Estimates, from a fitted model

ML-estimated band gap [eV]
SbH4NF6 | 5.23
Li2Sn0.08Ir0.92O3 | 0.38
FeMnIr3O8 | 0.94
AlGeSe4Tl | 2.05
CdI0.4Br1.6 | 4.14
Pb4Zr2Ta2O12.95S0.05 | 3.41
Tb2Cs2SnI12 | 2.28
Pr0.97Se1.4S0.6 | 1.33
LaDyS3 | 2.22
Na1.84Li0.16ZnSe2 (Ibam, #72) | 2.86
Cs2NaGaCl6 | 5.31
BaP4W2CO19 | 3.66
La3CI13 | 2.80
Sr3AlBrO4 | 5.47
Gd2ZnMoO6 (P21/c, #14) | 1.33
K2Sn2Pd | 0.84
Zr2Eu2Mo7O28 | 2.68
Zn0.56Co0.44O | 2.77
Sr1.2Ba0.8InO4 | 3.35
AgTbGeSe4 | 1.73
YBiAsClO4 | 2.51
CsCl0.96I0.04 | 7.79
Na2ReH9 | 5.43
Ba2HfS2Se2 | 1.50